Surrogate-model predictions

With ML-predicted HSE06, we obtain for Al substituting for Ga adjacent to As at a site normally held by Ga in zinc-blende GaAs a binding energy for all-neutral constituents of 0.08 eV. Calculations on As at a site normally held by F directly beside one Lu atom in place of a host Ca atom in fluorite CaF2 with estimated HSE06 yield a binding energy with pair and constituents neutral of 5.08 eV. With ML-estimated HSE06, we obtain for a vacancy of O next to interstitial Mn in monoclinic ZrO2 a charge-conserving binding energy for v_O(+2) + Mn_i(+3) → v_O–Mn_i(+5) of -0.63 eV. Calculations on the O interstitial and P substituting for La on neighbouring sites in A-La2O3 with ML-predicted HSE06 yield a binding energy (positive if they attract) (Fermi level at mid-gap) of 1.41 eV. Calculations on the 1NN complex of a single Se atom replacing O with Be substituting for Al in α-Al2O3 with surrogate HSE06 yield a binding energy (Fermi level at the valence band's top) of 2.02 eV. With ML-estimated HSE06, we obtain for a complex of substitutional B on the Si site and a single Cu interstitial at nearest-neighbour separation in low quartz (SiO2) a binding energy (positive if they attract) (B_Si(-1) + Cu_i(-1) → B_Si–Cu_i(-2)) of -0.35 eV. With surrogate HSE06, we obtain for lithium at a zinc site paired with lutetium in place of one zinc atom in B4 ZnO a pair binding energy (Li_Zn(-1) + Lu_Zn(+1) → Li_Zn–Lu_Zn(0)) of 0.6 eV. With estimated HSE06, we obtain for lithium in place of one gallium atom beside a K_Ga substitution in β-Ga2O3 a complex binding energy with E_F at mid-gap of 0.39 eV. Calculations on an extra Co atom between lattice sites next to the S_N substitutional defect in wurtzite AlN (space group P63mc) with ML-estimated HSE06 yield a Fermi-level-dependent binding energy at the conduction band's bottom of 0.74 eV. Calculations on lanthanum in place of one beryllium atom paired with a lithium atom occupying a beryllium site in wurtzite BeO with surrogate HSE06 yield a binding energy with pair and constituents neutral of 8.26 eV. With ML-estimated HSE06, we obtain for Ge on the Ti sublattice in the first coordination shell of Al at a site normally held by Ti in tetragonal SrTiO3 a binding energy at E_F = mid-gap of -0.08 eV. Calculations on the Sr_Zn-V_Zn complex in cubic ZnSe with surrogate HSE06 yield a binding energy with pair and constituents neutral of 0.64 eV.